{"compound": "Se2Ti13", "space_group": "#2", "method": "ML-r²SCAN", "ρλ [×10⁻¹⁶ Ω m²]": 34}
{"compound": "Co3Ga5In2Ni2Zr2", "space_group": "#216", "method": "ML-r²SCAN", "ρλ [×10⁻¹⁶ Ω m²]": 30}
{"compound": "Al3Ca3Ge2Ni", "space_group": "#189", "method": "ML-r²SCAN", "ρλ [×10⁻¹⁶ Ω m²]": 27}
{"compound": "RhRu4Ga5", "space_group": "P4/mmm", "method": "ML-r²SCAN", "ρλ [×10⁻¹⁶ Ω m²]": 8}
{"compound": "FeRh5Mg6", "space_group": "Immm", "method": "ML-r²SCAN", "ρλ [×10⁻¹⁶ Ω m²]": 17}
{"compound": "ordered Sr1.5Ca1.5Cu3Ru4O14", "space_group": "#5", "method": "ML-r²SCAN", "ρλ [×10⁻¹⁶ Ω m²]": 64}
{"compound": "B3LaPd12", "space_group": "#123", "method": "ML-r²SCAN", "ρλ [×10⁻¹⁶ Ω m²]": 21}
{"compound": "Y2Co15Al2", "space_group": "R-3m", "method": "ML-r²SCAN", "ρλ [×10⁻¹⁶ Ω m²]": 17}
{"compound": "Bi3Hf4Te", "space_group": "#59", "method": "ML-r²SCAN", "ρλ [×10⁻¹⁶ Ω m²]": 23}
{"compound": "HfMn3N4", "space_group": "#147", "method": "ML-r²SCAN", "ρλ [×10⁻¹⁶ Ω m²]": 41}
{"compound": "CrNi2", "space_group": "#71", "method": "ML-r²SCAN", "ρλ [×10⁻¹⁶ Ω m²]": 11}
{"compound": "Al6Fe4Ir3Mg7Ni15", "space_group": "#1", "method": "ML-r²SCAN", "ρλ [×10⁻¹⁶ Ω m²]": 21}
{"compound": "Au2BiIn", "space_group": "#59", "method": "ML-r²SCAN", "ρλ [×10⁻¹⁶ Ω m²]": 14}
{"compound": "B2Co5LiSc2", "space_group": "#143", "method": "ML-r²SCAN", "ρλ [×10⁻¹⁶ Ω m²]": 23}
{"compound": "Co3Ir2PdPt6", "space_group": "#42", "method": "ML-r²SCAN", "ρλ [×10⁻¹⁶ Ω m²]": 11}
{"compound": "AgHf4Ti", "space_group": "#123", "method": "ML-r²SCAN", "ρλ [×10⁻¹⁶ Ω m²]": 18}